{"formula": "orthorhombic Co6MnCr5", "sg": "Cmmm, no. 65", "xc": "ML-DFT-r2SCAN", "interband ε2 (0.5 eV)": 72}
{"formula": "orthorhombic Ga4AgS7", "sg": "Pmn2_1, no. 31", "xc": "ML-r2SCAN+rVV10", "interband ε2 (0.5 eV)": 9.2}